Surrogate-model predictions

Q: What does surrogate HSE give for the (Cuᵢ + S_C) complex in diamond (C) (remark: shallow levels aren't counted)?
A: The (1+/0) donor level above the valence band is 3.61 eV.

Task: estimate the estimated HSE result for the (Va_Al + K_Al) complex in theta-Al₂O₃ (remark: shallow levels aren't counted).
Answer: (0/1−) acceptor level above the valence band 1.34 eV

Q: What does surrogate HSE give for the (Mnᵢ + Mg_Hf) complex in baddeleyite-type HfO₂ (remark: shallow levels aren't counted)?
A: The (0/1−) acceptor level above the valence band is 3.38 eV.

Task: estimate the ML-predicted HSE result for the (Nᵢ + Clᵢ) complex in α-SnO (P4/nmm, No. 129) (remark: shallow levels aren't counted).
Answer: (2+/0) transition level above the valence band 0.01 eV